# Predictions of a model fitted to DFT for known or invented materials

At the ML-r2SCAN level, amorphous Zr62Si5P33 (remark: a learned potential made the glass; the modulus is about 15% above a fully relaxed glass's) shows an E-modulus of 138 GPa.
At the ML-r²SCAN+rVV10 level, amorphous Sb33Se55Te9As3 (remark: a learned potential made the glass) shows an E-modulus of 19.4 GPa.
At the ML-r2SCAN level, amorphous Fe46Zr38La9Ga7 (remark: a learned potential made the glass; the modulus is about 15% above a fully relaxed glass's) shows an E-modulus of 72 GPa.
According to ML-r²SCAN+rVV10, amorphous Hf49Fe31B20 oxide (remark: a learned potential made the glass) has an E-modulus of 113 GPa.
At the ML-r²SCAN+rVV10 level, amorphous (SiO2)0.75(La2O3)0.085(BaO)0.114(K2O)0.051 (remark: a learned potential made the glass) shows an E-modulus of 58 GPa.
According to ML-r²SCAN+rVV10, amorphous In53Pb47 oxide (remark: a learned potential made the glass) has an E-modulus of 48.7 GPa.
According to ML-r2SCAN, amorphous Ir26Pt9Ge65 (remark: a learned potential made the glass; the modulus is about 15% above a fully relaxed glass's) has an E-modulus of 88 GPa.
According to ML-r²SCAN+rVV10, amorphous (Li2O)0.429(HfO2)0.571 (remark: a learned potential made the glass) has an E-modulus of 105 GPa.